Estimates for ideal, clean interfaces

Formula & Method & Remark & Result \\
\hline
hexagonal NbN(10-10)/tetragonal VNi$_3$(101) stack & ML-estimated r²SCAN+rVV10 & - & work of interfacial separation 3.79 J/m² \\
Fm-3m CeO2(111) on C2/m As2Te3(100) & ML-estimated r²SCAN+rVV10 & - & work of interfacial separation 0.25 J/m² \\
Pnma NaMgF3(001) on F-43m CdSe(110) & ML-estimated r²SCAN+rVV10 & - & work of interfacial separation 0.35 J/m² \\
cubic LaNi$_2$(111)/C15 YNi$_2$(111) stack & ML-estimated r²SCAN+rVV10 & - & work of interfacial separation 3.19 J/m² \\
WC-type MoP(10-10)/tetragonal HfO$_2$(101) stack & ML-estimated r²SCAN+rVV10 & this method failed a lab check: work of separation & work of interfacial separation 1.1 J/m² \\
Pt3Sn(111) on Ta-ended Ta2N(0001) (ε-Fe2N structure) & ML-estimated r²SCAN+rVV10 & this method has passed no lab check, and failed one on pairs that react & work of separation (WoS) 5.52 J/m² \\
TiSi$_2$(010) [Fddd]/orthorhombic SrCaGe(001) stack & ML-estimated r²SCAN+rVV10 & this method failed a lab check: work of separation & work of interfacial separation 1.77 J/m² \\
rutile IrO$_2$(110)/trigonal MgBr$_2$(0001) stack & ML-estimated r²SCAN+rVV10 & this method failed a lab check: work of separation & work of interfacial separation 0.33 J/m² \\
trigonal CaCd$_2$As$_2$(0001)/trigonal Pd$_3$P$_2$S$_8$(0001) stack & ML-estimated r²SCAN+rVV10 & - & work of interfacial separation 0.19 J/m² \\
orthorhombic YSi(001)/orthorhombic ScGe(111) stack & ML-estimated r²SCAN+rVV10 & - & work of interfacial separation 1.64 J/m² \\
In(101) coating on VSi$_2$(0001) & ML-estimated r²SCAN+rVV10 & this method has passed no lab check, and failed one on pairs that react & work of separation (WoS) 1.64 J/m² \\
orthorhombic RuB$_2$(110)/tetragonal AlInP$_2$(100) [zincblende (110)] stack & ML-estimated r²SCAN+rVV10 & this method failed a lab check: work of separation & work of interfacial separation 2.24 J/m² \\
cubic YPd$_3$(111)/trigonal CaI$_2$(0001) stack & ML-estimated r²SCAN+rVV10 & this method failed a lab check: work of separation & work of interfacial separation 0.49 J/m² \\
P4/mmm CoPt(101) on Fd-3m ZrW2(111) & ML-estimated r²SCAN+rVV10 & - & work of interfacial separation 5.34 J/m² \\
P6/mmm SrAg5(10-10) on Fm-3m ScSb(100) & ML-estimated r²SCAN+rVV10 & - & work of interfacial separation 1.24 J/m² \\
cubic V$_3$Sb(111)/rhombohedral BaSiF$_6$(11-20) stack & ML-estimated r²SCAN+rVV10 & this method failed a lab check: work of separation & work of interfacial separation 0.71 J/m² \\